Surrogate-model predictions

{"compound": "P4/mbm V3B2(100) on Pnma NdRhO3(011)", "method": "ML-estimated r2SCAN+rVV10", "remark": "this method failed a lab check: work of separation", "W_sep [J/m²]": 4.9}
{"compound": "P-6m2 MoC(10-10) on Pnma YF3(010)", "method": "ML-estimated r2SCAN+rVV10", "remark": "this method failed a lab check: work of separation", "W_sep [J/m²]": 0.3}
{"compound": "TbHg (111) (Pm-3m) grown on KCl (110) (Fm-3m)", "method": "ML-estimated r2SCAN+rVV10", "remark": "this method failed a lab check: work of separation", "W_sep [J/m²]": 0.5}
{"compound": "Y4C5 (010) (Pbam) grown on NiB (111) (Cmcm)", "method": "ML-estimated r2SCAN+rVV10", "W_sep [J/m²]": 2.8}
{"compound": "Pbcn Mo2C(010) on Pnma NdBO3(101)", "method": "ML-estimated r2SCAN+rVV10", "remark": "this method failed a lab check: work of separation", "W_sep [J/m²]": 1.7}
{"compound": "LaRu2 (100) (Fd-3m) grown on Tb (10-10) (P63/mmc)", "method": "ML-estimated r2SCAN+rVV10", "W_sep [J/m²]": 3.6}
{"compound": "TmTl (111) (Pm-3m) grown on Ba2PCl (0001) (R-3m)", "method": "ML-estimated r2SCAN+rVV10", "remark": "this method failed a lab check: work of separation", "W_sep [J/m²]": 0.9}
{"compound": "P-62m TaN(10-10) on R32 Ni3Se2(10-11)", "method": "ML-estimated r2SCAN+rVV10", "W_sep [J/m²]": 2.4}
{"compound": "LaZn (100) (Pm-3m) grown on W (100) (Im-3m)", "method": "ML-estimated r2SCAN+rVV10", "W_sep [J/m²]": 4}
{"compound": "R-3m Sb2Te3(0001) on Fm-3m CsF(110)", "method": "ML-estimated r2SCAN+rVV10", "W_sep [J/m²]": 0.2}
{"compound": "Pnnm NiSb2(010) on P21/c Sr2B2O5(100)", "method": "ML-estimated r2SCAN+rVV10", "remark": "this method failed a lab check: work of separation", "W_sep [J/m²]": 0.5}
{"compound": "Sb2Se3 (101) (Pnma) grown on Mg3NF3 (100) (Pm-3m)", "method": "ML-estimated r2SCAN+rVV10", "W_sep [J/m²]": 0.4}